{"compound": "Fm-3m Al(100) on I-43d Bi4Si3O12(100), fit 4", "method": "ML-r2SCAN+rVV10 with HSE06 band edges", "remark": "this method failed a lab check", "n-type barrier height [eV]": 1.98}
{"compound": "LaPt2(111)/hexagonal CdS(0001)B contact, fit 4", "method": "ML-r2SCAN+rVV10 with HSE06 band edges", "remark": "this method failed a lab check", "n-type barrier height [eV]": -0.04}
{"compound": "Pm-3m LuMg(100) on Amm2 BaTiO3(100)", "method": "ML-r2SCAN+rVV10 with HSE06 band edges", "remark": "this method failed a lab check", "n-type barrier height [eV]": 0.19}
{"compound": "NbPd3(001)/Sm2O2Te(103) contact", "method": "ML-r2SCAN+rVV10 with HSE06 band edges", "remark": "this method failed a lab check; 4f levels left out", "n-type barrier height [eV]": 0.52}
{"compound": "Cmcm BaPd(010) on Fm-3m HfO2(110)", "method": "ML-r2SCAN+rVV10 with HSE06 band edges", "remark": "this method failed a lab check", "n-type barrier height [eV]": 1.28}
{"compound": "YSi(010)/hexagonal CdS(11-20) contact", "method": "ML-r2SCAN+rVV10 with HSE06 band edges", "remark": "this method failed a lab check", "n-type barrier height [eV]": 0.08}
{"compound": "Nb3Pt(110)/Sr2PdO3(001) contact, fit 2", "method": "ML-r2SCAN+rVV10 with HSE06 band edges", "remark": "this method failed a lab check", "n-type barrier height [eV]": 0.46}
{"compound": "BaNb4O6(001)/ZnF2(100) contact", "method": "ML-r2SCAN+rVV10 with HSE06 band edges", "remark": "this method failed a lab check", "n-type barrier height [eV]": 0.55}
{"compound": "Na(100)/BaNiF6(11-20) contact", "method": "ML-r2SCAN+rVV10 with HSE06 band edges", "remark": "this method failed a lab check", "n-type barrier height [eV]": 0.45}
{"compound": "Fm-3m YP(100) on I4/mmm Ba2ZnN2(001)", "method": "ML-r2SCAN+rVV10 with HSE06 band edges", "remark": "this method failed a lab check", "n-type barrier height [eV]": 0.48}
{"compound": "ScPd3(100)/HfPdSn(110) contact", "method": "ML-r2SCAN+rVV10 with HSE06 band edges", "remark": "this method failed a lab check", "n-type barrier height [eV]": 0.31}
{"compound": "MnPt(001)/CuSbS2(001) contact", "method": "ML-r2SCAN+rVV10 with HSE06 band edges", "remark": "this method failed a lab check", "n-type barrier height [eV]": 0.57}
{"compound": "LaNi2(110)/6H SiC(10-10) contact", "method": "ML-r2SCAN+rVV10 with HSE06 band edges", "remark": "this method failed a lab check", "n-type barrier height [eV]": 1.50}
{"compound": "HfMo2(100)/ThO2(111) contact, fit 3", "method": "ML-r2SCAN+rVV10 with HSE06 band edges", "remark": "this method failed a lab check", "n-type barrier height [eV]": 1.72}
{"compound": "Nb3Pt(110)/La2S2Se(0001) [P-3m1] contact", "method": "ML-r2SCAN+rVV10 with HSE06 band edges", "remark": "this method failed a lab check", "n-type barrier height [eV]": 0.38}
{"compound": "P42/mnm RuO2(110) on P-3m1 Ag2BaS2(0001)", "method": "ML-r2SCAN+rVV10 with HSE06 band edges", "remark": "this method failed a lab check", "n-type barrier height [eV]": 1.26}
{"compound": "TmTl(100)/KBr(100) contact", "method": "ML-r2SCAN+rVV10 with HSE06 band edges", "remark": "this method failed a lab check; 4f levels left out", "n-type barrier height [eV]": 0.26}
{"compound": "Zr3Te(100)/Si2N2O(110) contact, fit 4", "method": "ML-r2SCAN+rVV10 with HSE06 band edges", "remark": "this method failed a lab check", "n-type barrier height [eV]": 3.23}
{"compound": "Hf3Si2(100)/Fe3Al2Si3(001) contact", "method": "ML-r2SCAN+rVV10 with HSE06 band edges", "remark": "this method failed a lab check", "n-type barrier height [eV]": 0.81}
{"compound": "CuTe(001)/VS4(11-1) contact", "method": "ML-r2SCAN+rVV10 with HSE06 band edges", "remark": "this method failed a lab check", "n-type barrier height [eV]": 1.06}
{"compound": "Mo(110)/YSF(0001) contact", "method": "ML-r2SCAN+rVV10 with HSE06 band edges", "remark": "this method failed a lab check", "n-type barrier height [eV]": 0.83}
{"compound": "P63/mmc Zr3Al3C5(0001) on F-43m CuI(110)", "method": "ML-r2SCAN+rVV10 with HSE06 band edges", "remark": "this method failed a lab check", "n-type barrier height [eV]": 1.38}
{"compound": "HfGe2(010)/cubic SrZrO3(100) contact, fit 3", "method": "ML-r2SCAN+rVV10 with HSE06 band edges", "remark": "this method failed a lab check", "n-type barrier height [eV]": 1.08}
{"compound": "Zn(0001)/Nb2O5(100) contact", "method": "ML-r2SCAN+rVV10 with HSE06 band edges", "remark": "this method failed a lab check", "n-type barrier height [eV]": 0.15}
{"compound": "I4/mmm WSi2(101) on P63/mmc Na3As(0001)", "method": "ML-r2SCAN+rVV10 with HSE06 band edges", "remark": "this method failed a lab check", "n-type barrier height [eV]": -0.09}
{"compound": "ScPt3(100)/NbFeSb(100) contact", "method": "ML-r2SCAN+rVV10 with HSE06 band edges", "remark": "this method failed a lab check", "n-type barrier height [eV]": 0.56}
{"compound": "Co2MnSi(111)/cubic GaN(100) contact", "method": "ML-r2SCAN+rVV10 with HSE06 band edges", "remark": "this method failed a lab check", "n-type barrier height [eV]": 1.02}
{"compound": "AlB2(10-12)/SrWO4(001) contact", "method": "ML-r2SCAN+rVV10 with HSE06 band edges", "remark": "this method failed a lab check", "n-type barrier height [eV]": 0.91}
{"compound": "AuSn(10-10)/WO3(001) contact", "method": "ML-r2SCAN+rVV10 with HSE06 band edges", "remark": "this method failed a lab check", "n-type barrier height [eV]": -0.57}
{"compound": "I4/mmm HfH2(112) on Fm-3m LiF(100)", "method": "ML-r2SCAN+rVV10 with HSE06 band edges", "remark": "this method failed a lab check", "n-type barrier height [eV]": 4.24}
{"compound": "Pd(111)/InGaN2(100) [wurtzite (11-20)] contact", "method": "ML-r2SCAN+rVV10 with HSE06 band edges", "remark": "this method failed a lab check", "n-type barrier height [eV]": 0.38}
{"compound": "Ni3S2(01-12)/CaAgAs(10-10) contact", "method": "ML-r2SCAN+rVV10 with HSE06 band edges", "remark": "this method failed a lab check", "n-type barrier height [eV]": 0.21}